Estimated by a model fitted to DFT

[ML-hybrid DFT (HSE06)] α-quartz silica [P3221, #154], Hf_Si-N_i (remark: shallow levels aren't counted): ε(+/0) − E_v = 2.64 eV
[ML-hybrid DFT (HSE06)] wurtzite zinc oxide [P63mc, #186], Ge_Zn-S_O (remark: shallow levels aren't counted): ε(+/0) − E_v = 2.37 eV
[ML-estimated hybrid DFT (HSE06)] monoclinic gallium oxide, La_Ga-Zn_Ga (remark: shallow levels aren't counted): ε(+/0) − E_v = 0.69 eV
[estimated hybrid DFT (HSE06)] 4H-silicon carbide [P63mc, #186], Ge_Si-Sc_C (remark: shallow levels aren't counted): ε(0/-) − E_v = 1.75 eV
[ML-estimated hybrid DFT (HSE06)] HfO2 [Pca21], Lu on Hf's site next to interstitial O (remark: shallow levels aren't counted): ε(-/3-) − E_v = 2.47 eV
[surrogate hybrid DFT (HSE06)] θ-alumina, As_O-Co_i (remark: shallow levels aren't counted): ε(-/2-) − E_v = 6.42 eV
[estimated hybrid DFT (HSE06)] zinc-blende indium phosphide, Ta_In-Ni_i (remark: shallow levels aren't counted): ε(2+/+) − E_v = 0.92 eV
[ML-estimated hybrid DFT (HSE06)] hexagonal gallium nitride, P_N-Y_Ga (remark: shallow levels aren't counted): ε(5+/4+) − E_v = 0.04 eV
[ML-hybrid DFT (HSE06)] rhombohedral lanthanum aluminate [R-3c, #167], Cl_O-N_O (remark: shallow levels aren't counted): ε(2+/+) − E_v = 1.31 eV
[ML-predicted hybrid DFT (HSE06)] CaF2 [Fm-3m], interstitial Cu next to interstitial H (remark: shallow levels aren't counted): ε(2+/0) − E_v = 5.35 eV
[ML-estimated hybrid DFT (HSE06)] HZO (HfZrO4) [Pc, #7], C_Hf-Te_O, an ordered alloy (remark: shallow levels aren't counted): ε(6+/4+) − E_v = 1.02 eV
[estimated hybrid DFT (HSE06)] diamond cubic Si [Fd-3m], interstitial Cr next to interstitial Cu (remark: shallow levels aren't counted): ε(+/0) − E_v = 1.07 eV
[surrogate hybrid DFT (HSE06)] diamond (carbon), O_C-Cr_i (remark: shallow levels aren't counted): ε(+/0) − E_v = 2.48 eV
[ML-hybrid DFT (HSE06)] zircon-type hafnium silicate, Be_Si-I_O (remark: shallow levels aren't counted): ε(-/3-) − E_v = 6.86 eV
[ML-predicted hybrid DFT (HSE06)] w-aluminum nitride, Ca_Al-Fe_Al (remark: shallow levels aren't counted): ε(0/-) − E_v = 1.31 eV
[ML-estimated hybrid DFT (HSE06)] h-BN [P63/mmc], C on B's site next to interstitial Cr (remark: shallow levels aren't counted): ε(2+/+) − E_v = 1.53 eV
[ML-estimated hybrid DFT (HSE06)] zinc-blende AlAs [F-43m], Li on Al's site next to interstitial Co (remark: shallow levels aren't counted): ε(0/-) − E_v = 0.39 eV
[surrogate hybrid DFT (HSE06)] cubic indium oxide, Mo_In-P_O (remark: shallow levels aren't counted): ε(5+/4+) − E_v = 0.74 eV
[estimated hybrid DFT (HSE06)] diamond-cubic Ge [Fd-3m], As on Ge's site next to interstitial Co (remark: shallow levels aren't counted): ε(2+/+) − E_v = 0.59 eV
[ML-hybrid DFT (HSE06)] beta-Si3N4 [P63/m], Cd on Si's site next to La on Si's site (remark: shallow levels aren't counted): ε(2-/3-) − E_v = 2.71 eV
[ML-hybrid DFT (HSE06)] MgO [Fm-3m], Ca on Mg's site next to Ga on Mg's site (remark: shallow levels aren't counted): ε(+/-) − E_v = 5.63 eV
[ML-predicted hybrid DFT (HSE06)] zinc-blende GaSb [F-43m], Br on Sb's site next to a vacancy of Ga (remark: shallow levels aren't counted): ε(0/-) − E_v = 0.09 eV
[estimated hybrid DFT (HSE06)] bixbyite scandium oxide, C_O-Cl_O (remark: shallow levels aren't counted): ε(3+/2+) − E_v = 2.74 eV
[estimated hybrid DFT (HSE06)] monoclinic ZrO2 [P21/c], Sc on Zr's site next to interstitial Ni (remark: shallow levels aren't counted): ε(3+/2+) − E_v = 0.18 eV